{"compound": "melt-quenched amorphous Al23.9Ge9.3Zr4.1O62.7", "method": "ML-DFT (r2SCAN)", "remark": "a learned potential made the glass", "ε_s": 10.1}
{"compound": "melt-quenched amorphous GeAsTe (atomic ratio Ge:As:Te = 10:26:64)", "method": "ML-DFT (r2SCAN)", "remark": "a learned potential made the glass", "ε_s": 24.9}